Approximate values from a learned model for possibly hypothetical materials.

Al_{Ge} in GeMgN2 (Pna21, No. 33) was studied in ML-r²SCAN with HSE06 band edges (remark: further charges may be stable), where its (−/0) thermodynamic transition level above the valence band edge equals 0.8 eV.